Surrogate-model predictions

Within ML-r2SCAN+rVV10, an orthorhombic ZrSi(001)/tetragonal TiAl3(112) stack is found to have an interfacial work of separation of 2.99 J/m^2. a cubic ThSe(100)/tetragonal Cu2ZnGeTe4(100) stack was studied in ML-r2SCAN+rVV10 (remark: this method failed a lab check: work of separation), where its interfacial work of separation equals 0.98 J/m^2. a cubic Al(111)/orthorhombic PtSi(101) stack was studied in ML-r2SCAN+rVV10, where its interfacial work of separation equals 2.57 J/m^2. Within ML-r2SCAN+rVV10, Pmmn CuTe(001) on P42/mnm FeF2(001) (remark: this method failed a lab check: work of separation) is found to have an interfacial work of separation of 0.42 J/m^2. Within ML-r2SCAN+rVV10, a hexagonal K3Sb(0001)/hexagonal InN(0001)A stack is found to have an interfacial work of separation of 1.04 J/m^2. a cubic TbHg(100)/hexagonal MgTe(10-10) stack was studied in ML-r2SCAN+rVV10 (remark: this method failed a lab check: work of separation), where its interfacial work of separation equals 1.27 J/m^2. Within ML-r2SCAN+rVV10, I4/m Ti5Te4(100) on Cm AlGa3N4(010) [wurtzite (11-20)] (remark: this method failed a lab check: work of separation) is found to have an interfacial work of separation of 0.47 J/m^2. Within ML-r2SCAN+rVV10, I4/mmm XeF2(101) on P4/nmm LaSF(101) is found to have an interfacial work of separation of 1.09 J/m^2. Within ML-r2SCAN+rVV10, an orthorhombic K2S3(110)/trigonal HfS2(0001) stack is found to have an interfacial work of separation of 0.28 J/m^2. a cubic Cs(110)/cubic C(110) stack was studied in ML-r2SCAN+rVV10 (remark: this method failed a lab check: work of separation), where its interfacial work of separation equals 1.13 J/m^2. a tetragonal YSi2(101)/trigonal La2O2S(01-11) stack was studied in ML-r2SCAN+rVV10 (remark: this method failed a lab check: work of separation), where its interfacial work of separation equals 1.27 J/m^2. Within ML-r2SCAN+rVV10, a tetragonal GeO2(100)/monoclinic InTaO4(11-1) stack is found to have an interfacial work of separation of 0.69 J/m^2.